Estimated by a model fitted to DFT

formula	symmetry	system	functional	pair binding energy for a Fermi level at mid-gap [eV]
diamond cubic Si	Fd-3m	interstitial sodium paired with an oxygen interstitial	ML-HSE06	0.35